ML estimates for known or invented materials

Within ML-r²SCAN with HSE06 band edges, Gd on the Ba site in BaGe7N10 [P1, triclinic] (in the growth that favours it most) (remark: further charges may be stable) is found to have a formation energy with Fermi level in mid gap of 1.2 eV.

amorphous Bi73Al24Ta3 oxide was studied in ML-r²SCAN with HSE06's shift (remark: a learned potential made the glass; this method failed a lab check), where its estimated Tauc gap equals 3.3 eV.